Estimates, from a fitted model

For each compound: ML-estimated Young's modulus [gigapascals]; ML-estimated thermal conductivity [W/(m K)]; ML-estimated mean atomic volume [Å³]; ML-estimated heat of formation [eV/atom]
GaNi3N: 180 16 10.6 -0.28
Zr3YC2: 180 20 17.8 -0.77
TiV2O7: 90 3.9 15.2 -2.61
Hf0.9Ta0.1C0.967: 460 30 12.6 -1.08
Dy2FeGe2: 140 2.0 20 -0.75
Ti0.54Nb0.38V0.076Ni0.004C: 480 24 10.6 -0.84
Li2MgGe: 80 3.4 16.8 -0.42
ZrP12: 80 4.4 19.3 -0.28